Machine-learning estimates, not calculations

crystal, symmetry, system, theory, remark, result
wurtzite gallium(III) nitride, P6_3mc, Sc-Ni pair (Sc_Ga–Ni_i), estimated HSE, -, binding energy (positive if they attract) (Fermi level at the conduction band's bottom) 0.27 eV
4H-SiC, P63mc, In on Si's site next to interstitial Mn, estimated HSE, -, binding energy (positive if they attract) (In_Si(-1) + Mn_i(+2) → In_Si–Mn_i(+1)) 1.37 eV
zincite (zinc(II) oxide), -, vacancy-F pair (V_O–F_i), ML-estimated HSE, -, binding energy (positive if they attract) (v_O(+2) + F_i(-1) → v_O–F_i(+1)) 1.97 eV
wurtzite AlN, P63mc, Fe on Al's site next to interstitial C, ML-HSE, -, binding energy (positive if they attract) (Fe_Al(-1) + C_i(-2) → Fe_Al–C_i(-3)) -0.1 eV
ZnTe, F-43m, "F migration by the vacancy mechanism, zinc-blende, on Te's site, paired with a vacancy of Te, charge +3", estimated r²SCAN, -, migration barrier 1.47 eV
bixbyite In2O3, Ia-3, I on O's site next to a vacancy of In, ML-HSE, shallow levels aren't counted, transition level above valence band (+1/0) 1.81 eV
monoclinic HfO2, P21/c, Al on Hf's site next to Sr on Hf's site, ML-predicted HSE, shallow levels aren't counted, transition level above valence band (0/-1) 0.8 eV
rutile germanium oxide, P4_2/mnm, "interstitial Pd diffusion, net charge 0", ML-predicted r²SCAN, -, migration barrier 0.37 eV